These calculated values have been blurred a little, so none is exact.

When a defect pair of a Ga vacancy and the H interstitial in zinc-blende gallium arsenide (remark: v_Ga–H_i can rearrange into a lower defect) is treated with approximate hybrid DFT (HSE06), the (-/2-) CTL above the VBM is 0.23 eV.
The table lists the approximate PBE0 (2-/3-) CTL above the VBM for Ga on Al's site next to a vacancy of Al in θ-Al2O3 (C2/m) (remark: Ga_Al–v_Al(-3) may not be converged) as 2.70 eV.
Approximate DFT (r2SCAN) predicts the (3+/2+) CTL above the VBM for a defect pair of Al at the Zr position and N at the O position in baddeleyite (zirconia) to be about 0.66 eV.
For the (+/0) CTL above the VBM of a defect pair of O at the N position and the N self-interstitial in hexagonal gallium nitride (remark: the host may rearrange around O_N–N_i(+1)), approximate hybrid DFT (HSE06) yields about 1.08 eV.
The (2+/+) CTL above the VBM that approximate DFT (r2SCAN) assigns to As on N's site next to S on N's site in wurtzite GaN (P63mc) is -0.54 eV.
The approximate DFT (r2SCAN) data give the (3+/-) CTL above the VBM for a defect pair of C at the O position and Nb at the Zr position in m-zirconia as 1.86 eV.
For C on O's site next to Sr on Hf's site in HfO2 (Pca21), the approximate DFT (r2SCAN) (0/-) CTL above the VBM is 2.62 eV.
Approximate hybrid DFT (HSE06) puts the (2-/4-) CTL above the VBM for C on O's site next to C on O's site in monoclinic ZrO2 (P21/c) (remark: a level of C_O–C_O may be missing) at about 4.7 eV.
According to approximate hybrid DFT (HSE06), the (2-/3-) CTL above the VBM for a defect pair of Ti at the Hf position and the H interstitial in zircon-type hafnium silicate equals about 6.54 eV.
What does approximate hybrid DFT (HSE06) give for the (2+/0) CTL above the VBM of a defect pair of the O interstitial and the O interstitial in zinc-blende SiGe (F-43m, ordered alloy phase) (remark: O_i–O_i(+2) can rearrange into a lower defect; the host may rearrange around O_i–O_i(+2); at or just beyond a band edge in HSE06)? about -0.05 eV.
The approximate PBE0 prediction for the (-/2-) CTL above the VBM of Hf on Al's site next to interstitial O in alpha-Al2O3 (R-3c) (remark: the host may rearrange around Hf_Al–O_i(-2)) is about 8.3 eV.
Approximate hybrid DFT (HSE06) predicts the (+/0) CTL above the VBM for a defect pair of F at the C position and a C vacancy in 4H-silicon carbide to be about 2.63 eV.
Based on approximate hybrid DFT (HSE06), the (2-/3-) CTL above the VBM for a defect pair of Ta at the Hf position and the H interstitial in HZO (HfZrO4) (Pc, ordered alloy phase) (remark: some electrons of Ta_Hf–H_i(-3) may be the host's own) is estimated at about 5.22 eV.
For a defect pair of Ca at the Al position and Cl at the O position in α-alumina (R-3c) (remark: Ca_Al–Cl_O(-2) has rearranged away from the named sites; the host may rearrange around Ca_Al–Cl_O(-2); at or just beyond a band edge in HSE06), the (0/2-) CTL above the VBM expected from approximate PBE0 is about 9.0 eV.
Note that the approximate PBE0 (+/0) CTL above the VBM for Mg on Ga's site in β-Ga2O3 (C2/m) is about 0.87 eV.
For a defect pair of F at the O position and Zr at the Sc position in C-type scandium oxide, we find the approximate hybrid DFT (HSE06) (+/0) CTL above the VBM to be 4.6 eV.
For the (0/-) CTL above the VBM of a defect pair of Mg at the Al position and an Al vacancy in w-aluminum nitride (remark: Mg_Al–v_Al can rearrange into a lower defect), approximate PBE0 yields 1.9 eV.
